ML-DFT-r2SCAN predicts that a (111) slab of Hf₂MnZn₃ (Cm) has a specific surface energy of 1.82 J m-2.

ML-DFT-r2SCAN gives a (100) slab of Ti₈NiSb₂ (C2/m) a specific surface energy of 1.57 J m-2.